Estimated by a model fitted to DFT

| crystal | theory | remark | W$_{sep}$ [J m⁻²] |
|---|---|---|---|
| Sb (0001) (R$\bar{3}$m) on a HfZrO$_4$ (001) (P$\bar{1}$) [baddeleyite (001)] substrate | surrogate r2SCAN+rVV10 | this method failed a lab check: work of separation | 0.42 |
| SmRh (111) (Pm$\bar{3}$m) on a FeSe$_2$ (001) (Pnnm) substrate | surrogate r2SCAN+rVV10 | this method failed a lab check: work of separation | 2.63 |
| P63/mmc LaSeF(10-10) on P63mc BeO(10-10) | surrogate r2SCAN+rVV10 | - | 1.12 |
| BaNb$_4$O$_6$ (100) (P4/mmm) on a PtAl (110) (P2$_1$3) substrate | surrogate r2SCAN+rVV10 | - | 2.63 |
| YbSi$_2$ (11$\bar{2}$0) (P6/mmm) on a PtSi (100) (Pnma) substrate | surrogate r2SCAN+rVV10 | - | 2.37 |
| MoS$_2$ (0001) (R3m) on a CuAlO$_2$ (10$\bar{1}$0) (P6$_3$/mmc) substrate | surrogate r2SCAN+rVV10 | - | 0.38 |
| TaN (10$\bar{1}$1) (P$\bar{6}$m2) on a V (110) (Im$\bar{3}$m) substrate | surrogate r2SCAN+rVV10 | - | 4.72 |
| CuAl$_2$ (101) (I4/mcm) on a ZnPdF$_6$ (0001) (R$\bar{3}$) substrate | surrogate r2SCAN+rVV10 | this method failed a lab check: work of separation | 5.18 |
| Pm-3m YbPd(111) on R-3m BaSiF6(11-20) | surrogate r2SCAN+rVV10 | this method failed a lab check: work of separation | 0.7 |
| AgI (110) (F$\bar{4}$3m) on a Si (110) (Fd$\bar{3}$m) substrate | surrogate r2SCAN+rVV10 | - | 1.03 |
| VRh$_3$ (100) (Pm$\bar{3}$m) on a GaSb (100) (F$\bar{4}$3m) substrate | surrogate r2SCAN+rVV10 | this method failed a lab check: work of separation | 3.06 |
| Y (0001)/rock salt-structured KCl (001) interface | surrogate r2SCAN+rVV10 | this method failed a lab check: a work of adhesion's change between two substrates | 0.45 |
| InF$_3$ (10$\bar{1}$4) (R$\bar{3}$c) on a C (100) (Fd$\bar{3}$m) substrate | surrogate r2SCAN+rVV10 | - | 2.18 |
| MgF$_2$ (100) (P4$_2$/mnm) on a PbSb$_2$O$_6$ (10$\bar{1}$1) (P$\bar{3}$1m) substrate | surrogate r2SCAN+rVV10 | - | 0.66 |
| VH$_2$ (110) (Fm$\bar{3}$m) on a Cu$_2$SiS$_3$ (010) (Cc) substrate | surrogate r2SCAN+rVV10 | this method failed a lab check: work of separation | 1.58 |
| CoSi (110) (P2$_1$3) on a Pd$_{16}$S$_7$ (110) (I$\bar{4}$3m) substrate | surrogate r2SCAN+rVV10 | - | 3.37 |
| LiNbO$_2$ (0001) (P6$_3$/mmc) on an Ag$_2$SO$_4$ (001) (Fddd) substrate | surrogate r2SCAN+rVV10 | - | 1.1 |
| MoB (001) (I4$_1$/amd) on a Co$_2$B (211) (I4/mcm) substrate | surrogate r2SCAN+rVV10 | - | 4.95 |
| CuAlO$_2$ (01$\bar{1}$2) (R$\bar{3}$m) on a BN (0001) (P6$_3$/mmc) substrate | surrogate r2SCAN+rVV10 | - | 0.38 |
| YAg (110) (Pm$\bar{3}$m) on a Ca$_3$BiN (100) (Pm$\bar{3}$m) substrate | surrogate r2SCAN+rVV10 | this method failed a lab check: work of separation | 1.5 |
| Cmcm HfSi2(001) on Cmcm TiSi2(010) | surrogate r2SCAN+rVV10 | - | 3.16 |
| V (110) (Im$\bar{3}$m) on a Re (10$\bar{1}$1) (P6$_3$/mmc) substrate | surrogate r2SCAN+rVV10 | - | 6.32 |
| Au (111)/Al-terminated 211 MAX-structured Nb$_2$AlC (0001) interface | surrogate r2SCAN+rVV10 | this method has passed no lab check, and failed one on pairs that react | 3.36 |
| Sn (100)/anti-CdI2-structured Nb$_2$C (01$\bar{1}$2) interface | surrogate r2SCAN+rVV10 | this method has passed no lab check, and failed one on pairs that react | 2.46 |
| BaSb$_2$O$_6$ (10$\bar{1}$1) (P$\bar{3}$1m) on a Sr$_3$BiN (110) (Pm$\bar{3}$m) substrate | surrogate r2SCAN+rVV10 | - | 1.1 |
| NdSb (100) (Fm$\bar{3}$m) on a LaBO$_3$ (101) (Pnma) substrate | surrogate r2SCAN+rVV10 | this method failed a lab check: work of separation | 0.66 |
| BiAlO$_3$ (11$\bar{2}$0) (R3c) on a BaF$_2$ (110) (Fm$\bar{3}$m) substrate | surrogate r2SCAN+rVV10 | - | 0.79 |
| Fm-3m SrSe(100) on Imma Zn2SnO4(001) [spinel (100)] | surrogate r2SCAN+rVV10 | - | 1.22 |
| Fd-3m NdPt2(110) on Pm-3m CuAu3(110) | surrogate r2SCAN+rVV10 | - | 3.24 |
| Al (111)/V-terminated 211 MAX-structured V$_2$AlC (0001) interface | surrogate r2SCAN+rVV10 | this method has passed no lab check, and failed one on pairs that react | 4.38 |
| P42/mnm TiO2(110) on Fm-3m NaBr(110) | surrogate r2SCAN+rVV10 | - | 0.3 |
| Fe$_2$B (001) (I4/mcm) on a ZnAl$_2$S$_4$ (100) (Fd$\bar{3}$m) substrate | surrogate r2SCAN+rVV10 | this method failed a lab check: work of separation | 2.21 |